# Predictions of a model fitted to DFT for known or invented materials (not first-principles results)

crystal & method & remark & work of separation with slabs frozen at the interface geometry [J m-2] \\
\hline
largely disordered MgSr on amorphous ZrO2 & ML-DFT-r2SCAN & a learned potential made the glass & 3.10 \\
TaY on amorphous SiO$_2$ & ML-DFT-r2SCAN & a learned potential made the glass & 3.02 \\
crystalline NbZrN$_2$ on amorphous Al$_2$O$_3$ & ML-DFT-r2SCAN & a learned potential made the glass & 1.16 \\
MnTi on amorphous ZrO$_2$ & ML-DFT-r2SCAN & a learned potential made the glass & 3.98 \\
crystalline YZrN2 on amorphous ZrO2 & ML-DFT-r2SCAN & a learned potential made the glass & 2.64 \\
Ir$_3$Al on amorphous HfSiO$_4$ & ML-DFT-r2SCAN & a learned potential made the glass & 1.42 \\
crystalline Sr$_3$Ni on amorphous Al$_2$O$_3$, interfacial oxygen 4.5 nm⁻² & ML-DFT-r2SCAN & a learned potential made the glass & 2.42 \\
crystalline MoNb on amorphous HfSiO$_4$, interfacial oxygen 2 nm⁻² & ML-DFT-r2SCAN & a learned potential made the glass & 1.70 \\
crystalline Zr$_3$TaN$_4$ on amorphous ZrO$_2$, interfacial oxygen 4.5 nm⁻² & ML-DFT-r2SCAN & a learned potential made the glass & 5.40 \\
W3Si on amorphous ZrO2 with 2 O/nm² between them & ML-DFT-r2SCAN & a learned potential made the glass & 3.02 \\
crystalline Si$_3$Pt on amorphous Al$_2$O$_3$ & ML-DFT-r2SCAN & a learned potential made the glass & 1.96 \\
crystalline Ti$_3$ScN$_4$ on amorphous Al$_2$O$_3$ & ML-DFT-r2SCAN & a learned potential made the glass & 1.25 \\
CuSi$_3$ on amorphous Al$_2$O$_3$ & ML-DFT-r2SCAN & a learned potential made the glass & 1.59 \\
Ni$_3$In on amorphous HfO$_2$ & ML-DFT-r2SCAN & a learned potential made the glass & 1.00 \\
Pd$_3$V on amorphous HfSiO$_4$ & ML-DFT-r2SCAN & a learned potential made the glass & 0.86 \\
BeV on amorphous HfO$_2$ & ML-DFT-r2SCAN & a learned potential made the glass & 3.25 \\
largely disordered PbRh on amorphous HfO$_2$, interfacial oxygen 4.5 nm⁻² & ML-DFT-r2SCAN & a learned potential made the glass & 2.37 \\
VZn on amorphous HfO2 & ML-DFT-r2SCAN & a learned potential made the glass & 1.48 \\
crystalline Nb3Ir on amorphous HfO2 & ML-DFT-r2SCAN & a learned potential made the glass & 3.31 \\
Co$_3$Ru on amorphous HfO$_2$ & ML-DFT-r2SCAN & a learned potential made the glass & 2.06 \\
Lu$_3$Be on amorphous ZrO$_2$ & ML-DFT-r2SCAN & a learned potential made the glass & 4.82 \\
Zr$_3$Co on amorphous HfO$_2$, interfacial oxygen 7 nm⁻² & ML-DFT-r2SCAN & a learned potential made the glass & 3.40 \\
crystalline Ag$_3$Ti on amorphous Al$_2$O$_3$ & ML-DFT-r2SCAN & a learned potential made the glass & 1.86 \\
Nb$_3$Rh on amorphous SiO$_2$ & ML-DFT-r2SCAN & a learned potential made the glass & 1.88 \\